Calculated results with some random noise added

GaAs (gallium arsenide), S_As–Se_As center by approximate HSE06 (remark: the host may rearrange around S_As–Se_As(0)) -> binding energy (positive if they attract) (S_As(+1) + Se_As(+1) + 2 e⁻ → S_As–Se_As(0)) -0.09 eV
corundum (aluminum oxide), C_Al–Mg_Al center by approximate HSE06 (remark: C_Al–Mg_Al(-4) has rearranged away from the named sites; the host may rearrange around C_Al–Mg_Al(-4); C_Al–Mg_Al(-4) may not be converged) -> transition level above valence band (-2/-4) 6.54 eV
monoclinic hafnia, In_Hf–Sn_Hf center by approximate HSE06 -> binding energy (positive if they attract) (In_Hf(0) + Sn_Hf(0) → In_Hf–Sn_Hf(0)) 0.28 eV
monoclinic ZrO2 (space group P21/c), Ti on Zr's site next to interstitial O by approximate HSE06 -> transition level above valence band (+2/+1) 0.61 eV